Formula & Symmetry & System & Theory & Ionization potential [eV] \\
\hline
Sb2S3 & C2/m & (10-1) surface, from the bulk band edges & ML-r2SCAN+rVV10 & 5.49 \\
K2TiO2S & Cmcm & (010) surface, from the bulk band edges & ML-DFT-r2SCAN & 3.90 \\
Li3 Mn2 Se6 U1 & C2/m, #12 & (20-1) surface, from the bulk band edges & ML-DFT-HSE06 & 5.23 \\
calcium metastannate (CaSnO$_{3}$) & I4/mcm, tetragonal & (213) slab, from the bulk band edges & ML-DFT-r2SCAN & 6.44 \\
LuY3S6 & P21/m & (010) surface, from the bulk band edges & ML-DFT-HSE06 & 6.31 \\
NaSc(CO4)Br·2H2O(100) slab & P21/m & from the bulk band edges & ML-DFT-HSE06 & 6.96 \\
NaBiAs$_{2}$O$_{7}$ & P$\bar{1}$, triclinic & (1$\bar{1}$0) slab, from the bulk band edges & ML-DFT-r2SCAN & 7.46 \\
W$_{3}$Te$_{2}$Se$_{4}$ & C2/c, monoclinic & (11$\bar{1}$) slab, from the bulk band edges & ML-DFT-HSE06 & 5.12 \\
ScP$_{2}$O$_{2}$N$_{3}$ & P2$_{1}$/c, monoclinic & (110) slab, from the bulk band edges & ML-DFT-r2SCAN & 6.47 \\
ZnBi$_{2}$Te$_{4}$ & I$\bar{4}$, tetragonal & (100) slab, from the bulk band edges & ML-DFT-HSE06 & 5.28 \\
Sn$_{2}$SiS$_{4}$ & C2/m, monoclinic & (100) slab, from the bulk band edges & ML-DFT-HSE06 & 5.24 \\
NaGaSe$_{2}$O$_{8}$ & C2/m, monoclinic & (11$\bar{2}$) slab, from the bulk band edges & ML-DFT-HSE06 & 9.38 \\